Estimates, from a fitted model

# ML-estimated bulk modulus [GPa]; ML-estimated formation enthalpy [eV/at.]; ML-estimated coefficient of thermal conductivity [W/(m K)]
NaAg3Rh2O6 = 110, -0.74, 1.7
AgPb2F3.75Cl1.25 = 45.5, -1.84, 0.47
Te0.79Se0.21 = 20.8, -0.03, 1.2
Ti3Si0.2Ge0.8C2 = 182, -0.90, 34
Li4Ge24 = 63, -0.06, 15
F2 = 4.01, -0.22, 2.3
Mn2W = 231, 0.00, 11
YEu4As3O4 = 64, -2.58, 1.9
CaZnC2O6 = 98, -2.10, 3.1
Tl1.92Cd0.08Mn2O7 = 205, -1.45, 3.3
Ag9SmTe6 = 52, -0.37, 0.27
Zr0.98Sn0.02Br2.87 = 16.4, -1.62, 1.0
Zn0.96Cu0.03Pb0.009Ca0.001CO3 = 125, -1.67, 3.4
CoKO8W2 = 49.6, -2.07, 2.5
AuCO3Cl = 16.4, -0.63, 2.4
Nb0.14Mo0.86 = 249, -0.07, 110
Ho2Si3.96Ge0.04CN6 = 166, -1.40, 6.7
CrBaS4 = 32.9, -1.20, 1.5
Pd5Lu = 159, -0.51, 43
Bi2In4O9 = 117, -1.66, 2.9
Mn0.05Mg0.95Sb2F12 = 22.4, -2.64, 2.2
Sn3Ta = 89, -0.10, 8
Na0.9Fe0.1 = 9.3, 0.10, 43
FeI3 (R-3c) = 13.7, -0.31, 1.0
Hg0.8Cd0.2GeN2 = 139, 0.10, 5.6
GaP0.3Sb0.7 = 67, -0.30, 9
Ca2TmNbO6 = 147, -3.44, 2.3
TaDyBa2O6 (P21/c, #14) = 152, -3.50, 2.9
K2SbO2F3 = 33.0, -2.43, 1.6
Ag0.76Cd0.24 (Fm-3m, #225) = 94, -0.04, 220
Bi5Ga2Eu3Na6S18 = 39.1, -1.14, 0.8
CeMn0.4Ga0.6O3 = 167, -3.07, 2.8